(110) Au$_{3}$PSe$_{2}$S$_{2}$ surface (Pmn2$_{1}$, #31) by ML-r2SCAN+rVV10 => ionization energy 5.57 eV
non-crystalline Si$_{25}$La$_{8.1}$Ca$_{7.2}$O$_{40.6}$N$_{19.1}$ by ML-r2SCAN with HSE06's shift (remark: a learned potential made the glass; this method failed a lab check) => predicted Tauc gap 4.83 eV
FePO4 (Cmcm) by ML-PBEsol+U => electronic permittivity 4.52
Hg2Ge2AsP3 (C2), La on Hg's site, in the growth that favours it most by ML-r2SCAN with HSE06 band edges (remark: further charges may be stable) => formation energy with Fermi level in mid gap 1.91 eV
Al$_{3}$RhMn (I4mm, #107) by ML-DFT (r2SCAN) => plasma frequency 3.69 eV
Pd$_{6}$Sn$_{7}$Zr$_{5}$Ca$_{3}$ (Cm, #8) by ML-DFT (r2SCAN) => shear modulus 48.6 GPa
(100) PtSc$_{2}$Si$_{3}$ surface (P2$_{1}$/m, #11) by ML-DFT (r2SCAN) => surface energy 1.32 J/m²
Hf3Ti3As4P4 (P-42m) by ML-r2SCAN+rVV10 => predicted band gap 0.00 eV
amorphous Ni70Ti30 oxide by ML-r2SCAN with HSE06's shift (remark: a learned potential made the glass; this method failed a lab check) => predicted Tauc gap 3.98 eV
GaIr$_{3}$Sc$_{2}$ (P$\bar{3}$m1, #164) by ML-DFT (r2SCAN) => bulk modulus 202 GPa
non-crystalline Si$_{15.7}$Ta$_{11.5}$Hf$_{7.7}$O$_{45}$N$_{20.2}$ by ML-DFT (r2SCAN) (remark: a learned potential made the glass) => predicted gap with tail states 2.64 eV
Ir$_{2}$Ba$_{3}$O$_{7}$ (I4/mmm, #139) by ML-DFT (r2SCAN) => bulk modulus 143 GPa
ZrZn$_{2}$–silicon(001) interface by ML-DFT (r2SCAN) => interface energy 0.26 J/m²
CH$_{10}$GaFN$_{2}$O$_{6}$P$_{2}$ (Cmcm, #63), O antisite on the F site by ML-r2SCAN+rVV10 with HSE06 band edges (remark: further charges may be stable) => transition level above valence band (0/-1) 2.75 eV
non-crystalline Si$_{17.6}$Al$_{12}$Y$_{10.4}$O$_{42.6}$N$_{17.4}$ by ML-DFT (r2SCAN) (remark: a learned potential made the glass) => static dielectric constant 10.5
non-crystalline silver-selenium-sulfur (47 at.% Ag, 21 at.% Se and 32 at.% S) by ML-r2SCAN+rVV10 (remark: a learned potential made the glass) => density 6.16 g/cm³
Li$_{3}$MgCO$_{7}$P (P2$_{1}$/m, #11) by ML-DFT (r2SCAN) => electronic permittivity 2.43
Mo$_{2}$Cr$_{12}$V$_{3}$Nb$_{4}$Ta$_{3}$ (Pm, #6) by ML-DFT (r2SCAN) => formation energy 0.08 eV per atom
crystalline Pt3Mo on amorphous ZrO2 with 7 O/nm² between them by ML-DFT (r2SCAN) (remark: a learned potential made the glass; this method failed a lab check) => effective work function 5.66 eV
non-crystalline Si$_{19.5}$Al$_{14.1}$Sc$_{2.5}$O$_{63.9}$ by an ML model of a learned potential => density 2.48 g/cm³
RhNi$_{3}$Te$_{8}$ (C2/m, #12) by ML-hybrid DFT (HSE06) => predicted band gap 0.00 eV
CaP$_{2}$S$_{6}$ (C2/c, #15), neutral S vacancy, sulfur-rich environment by ML-r2SCAN+rVV10 => formation energy 1.01 eV
(115) Ni$_{4}$AlFe$_{15}$ surface (P4/mmm, #123) by ML-DFT (r2SCAN) => adsorption energy of O by r2SCAN -1.24 eV
orthorhombic InGaN$_{2}$(110) [wurtzite (10-10)] on top of cubic SnF$_{3}$(100) by ML-r2SCAN+rVV10 with HSE06 band edges => valence offset (film less substrate) 0.85 eV